Estimated by a model fitted to DFT

estimated HSE06 hybrid DFT predicts that the Zr_Al-Be_i complex in corundum (aluminium oxide) has a binding energy of the complex (positive if bound) for Fermi level at the conduction band minimum of 1.46 eV.

ML-predicted HSE06 hybrid DFT predicts that the Ag_Hf-Si_O complex in monoclinic hafnium dioxide [P21/c, monoclinic] has a binding energy of the complex (positive if bound) for Ag_Hf (q = -3) + Si_O (q = +2) → (Ag_Hf–Si_O) (q = -1) of 3.24 eV.

estimated HSE06 hybrid DFT predicts that the Bi_Si-Li_i complex in diamond cubic silicon has a binding energy of the complex (positive if bound) for Fermi level at the conduction band minimum of 0.18 eV.

estimated HSE06 hybrid DFT predicts that As on Ge's site next to O on Ge's site in diamond-cubic Ge [Fd-3m] has a binding energy of the complex (positive if bound) for As_Ge (q = +1) + O_Ge (q = -2) → (As_Ge–O_Ge) (q = -1) of 1.42 eV.

ML-HSE06 hybrid DFT gives the Ti_Zr-W_Zr complex in monoclinic zirconium oxide a binding energy of the complex (positive if bound) for Ti_Zr (q = -1) + W_Zr (q = -1) → (Ti_Zr–W_Zr) (q = -2) of -0.07 eV.

estimated HSE06 hybrid DFT predicts that vanadium (V, which isn't a vacancy) on C's site next to interstitial Be in 4H-SiC [P63mc] has a binding energy of the complex (positive if bound) for neutral defects of 1.12 eV.

ML-HSE06 hybrid DFT gives the Si_As-F_i complex in ZB gallium(III) arsenide a binding energy of the complex (positive if bound) for Fermi level at the conduction band minimum of -0.26 eV.

estimated HSE06 hybrid DFT predicts that the Br_S-H_i complex in zinc-blende ZnS has a binding energy of the complex (positive if bound) for Br_S (q = +1) + H_i (q = +1) → (Br_S–H_i) (q = +2) of -0.33 eV.